Crystal, Functional, Remark, Result
"Hg0.0625Mg0.9375S0.625Te0.375–Al0.75Ga0.25As0.25Sb0.75 heterointerface, coherently strained to (110)-oriented MgS0.5Te0.5", ML-HSE06 + spin-orbit coupling, this method failed a lab check, valence band step from Al0.75Ga0.25As0.25Sb0.75 to Hg0.0625Mg0.9375S0.625Te0.375 -1.41 eV
"AlAs1−xPx (x = 0.4375)–Al0.4375Ga0.5625As0.625P0.375 heterointerface, coherently strained to (001)-oriented InP", ML-HSE06 + spin-orbit coupling, this method failed a lab check, valence band step from Al0.4375Ga0.5625As0.625P0.375 to AlAs0.5625P0.4375 -0.33 eV
In0.625Al0.375As/Hg0.0625Mg0.9375S0.6875Te0.3125 on ZnSe(001), ML-HSE06 + spin-orbit coupling, this method failed a lab check, valence band step from Hg0.0625Mg0.9375S0.6875Te0.3125 to In0.625Al0.375As 0.89 eV
"GaN–MgxZn1−xO (x = 0.375) heterointerface, coherently strained to (0001)-oriented GaN", ML-HSE06 + spin-orbit coupling, this method failed a lab check, valence band step from Mg0.375Zn0.625O to GaN 0.26 eV